Surrogate-model predictions

sapphire (Al2O3), complex of Ca substituting for Al and Li replacing an Al atom by ML-predicted HSE06 (remark: shallow levels aren't counted) → transition level above valence band (-1/-2) 2 eV
monoclinic HfO2 (space group P21/c), F interstitial next to the Li_i defect by ML-HSE06 (remark: shallow levels aren't counted) → ε(+1/0) referenced to the valence band edge 1.04 eV
HfZrO4 (space group Pc), vacant O site paired with the Cu interstitial at nearest-neighbour distance, an ordered alloy by ML-predicted HSE06 (remark: shallow levels aren't counted) → transition level above valence band (+3/+1) 3.3 eV
Cu2O (space group Pn-3m), tellurium at an oxygen site beside a tantalum atom occupying a copper site by estimated HSE06 (remark: shallow levels aren't counted) → transition level above valence band (+2/+1) 1.19 eV
alpha-Ge, Nb_Ge-Sb_Ge complex by ML-HSE06 (remark: shallow levels aren't counted) → +2/0 level relative to the VBM 0.33 eV
zinc-blende InP, C on P's site next to Ta on In's site by surrogate HSE06 (remark: shallow levels aren't counted) → transition level above valence band (+1/0) 1.31 eV
fluorite CaF2, Li atom occupying a Ca site paired with S in place of one F atom by ML-predicted HSE06 (remark: shallow levels aren't counted) → transition level for +3/+2 relative to the VBM 1.4 eV
4H-SiC, complex of a missing Si atom and a Cr atom at an interstitial site by ML-estimated HSE06 (remark: shallow levels aren't counted) → transition level for -1/-2 relative to the VBM 2.33 eV